Estimates for ideal, clean interfaces

At the ML-estimated r2SCAN+rVV10 level, C2/m CuAl(001) on Pm-3m YMg(100) shows an interface separation energy of 3.1 J m-2.
At the ML-estimated r2SCAN+rVV10 level, holmium monosulfide (100)/dimolybdenum carbide (111) shows an interface separation energy of 2.2 J m-2.
At the ML-estimated r2SCAN+rVV10 level, P21/c MoO2(10-1) on I-4 Ti3Ge(101) shows an interface separation energy of 3.5 J m-2.
According to ML-estimated r2SCAN+rVV10, YNi₂(110)/rubidium iodate (112̄0) (remark: this method failed a lab check: work of separation) has an interface separation energy of 4.3 J m-2.
According to ML-estimated r2SCAN+rVV10, PdCoO₂(011̄2)/tantalum nitride (101̄1) [P6̄2m] has an interface separation energy of 2.7 J m-2.
At the ML-estimated r2SCAN+rVV10 level, TbHg(100)/zinc metatitanate (0001) (remark: this method failed a lab check: work of separation) shows an interface separation energy of 2.7 J m-2.
According to ML-estimated r2SCAN+rVV10, Ti₅Al₂C₃(0001)/CaZn₂As₂(101̄1) (remark: this method failed a lab check: work of separation) has an interface separation energy of 2.3 J m-2.
According to ML-estimated r2SCAN+rVV10, pentatitanium trisilicide (0001)/silver thiophosphate (010) (remark: this method failed a lab check: work of separation) has an interface separation energy of 2.7 J m-2.